1. CaTi3O7 (Pnma, No. 62), substitutional Na impurity at the Ca site: ML-r2SCAN, against HSE06's band edges deepest defect level measured from the nearest band edge 1.3 eV
2. In2AlP3 (I-4m2, No. 119), substitutional Pd impurity at the In site: ML-r2SCAN, against HSE06's band edges deepest defect level measured from the nearest band edge 0.9 eV
3. HfSiO4 (I41/amd), interstitial Ni: ML-r2SCAN, against HSE06's band edges deepest defect level measured from the nearest band edge 3.2 eV
4. BiSb3Te6 (R-3m), interstitial H: ML-r2SCAN+rVV10, against HSE06's band edges deepest defect level measured from the nearest band edge 0.13 eV